{"compound": "RuGa₄Mg₂", "space_group": "P4/nmm, #129", "method": "ML-r²SCAN", "Poisson's ratio σ": 0.296}
{"compound": "IrGa₅Cr₂V₁₀Hf₃", "space_group": "P-62m, #189", "method": "ML-r²SCAN", "Poisson's ratio σ": 0.276}
{"compound": "PrHF₁₀Sc₂", "space_group": "P2₁/m, #11", "method": "ML-r²SCAN", "Poisson's ratio σ": 0.300}
{"compound": "MgHoGe", "space_group": "Pnma, #62", "method": "ML-r²SCAN", "Poisson's ratio σ": 0.225}
{"compound": "NdLaPdAg", "space_group": "P4mm", "method": "ML-r²SCAN", "Poisson's ratio σ": 0.392}
{"compound": "SrY2HfP4", "space_group": "P2/m", "method": "ML-r²SCAN", "Poisson's ratio σ": 0.221}
{"compound": "LuAl21Zn14", "space_group": "Fd-3m", "method": "ML-r²SCAN", "Poisson's ratio σ": 0.306}
{"compound": "Sc3InSe6", "space_group": "R3m", "method": "ML-r2SCAN+rVV10", "Poisson's ratio σ": 0.311}